Estimates from a network trained on simulations for real and hypothetical materials (not first-principles results)

When the AuSn/GaN (0001) metal-semiconductor junction is calculated with ML-r²SCAN with HSE06 band edges (remark: this method failed a lab check), the Ec − EF at the interface is 0.96 eV.

We ran ML-r²SCAN+rVV10 with HSE06 band edges on Cr (110)/Sn-terminated CaSnO3 (010) and found that its Ec − EF at the interface is 0.63 eV.

When LiAl2O4H (P-3m1) is calculated with ML-HSE06 hybrid DFT, the E_form is -2.61 eV per atom.

We ran ML-r2SCAN meta-GGA on Y3NiAl2 (Pnma) and found that its ωp is 1.89 eV.

We ran ML-HSE06 hybrid DFT on Zr_i in SrZrO3 (Pm-3m) (remark: further charges may be stable) and found that its ε(−/0) − Ev is 4.58 eV.

We ran ML-HSE06 + SOC on Hg0.0625Cd0.9375S/Hg0.0625Zn0.9375S0.125Te0.875 on In0.6875Al0.3125P(110) (remark: this method failed a lab check) and found that its conduction band offset of the second layer with respect to the first layer is 1.11 eV.

We ran ML-r2SCAN meta-GGA on Pd3Au3ZnAl2 (P4/mmm) and found that its E_form is -0.53 eV per atom.

We ran ML-r2SCAN meta-GGA on amorphous B82Hf11La7 (remark: a learned potential made the glass) and found that its formation energy per atom is -0.35 eV per atom.